Formula & Symmetry & System & Theory & Remark & Result \\
\hline
Mg3SnP2Se2 & C2/m & Mg diffusing interstitially, ion charge: 1, path: the easiest & ML-r2SCAN+rVV10 on a learned potential's paths & - & migration energy 0.7 eV \\
CuMg7SnV15O32 & R3 & - & ML-r2SCAN+U & - & bulk modulus K 178 GPa \\
ScPaSe4 & R-3m & - & ML-r2SCAN meta-GGA & - & static dielectric constant 29 \\
a-SiO2/(Eu,Lu)Ox/a-HfO2 (interlayer with Eu:Lu = 50:50 and 10.9×10¹⁴ cations cm⁻²) & - & - & ML-r2SCAN meta-GGA & a learned potential made the glass; this method failed a lab check; the HfO2 is largely crystalline & Vth change -0.35 V \\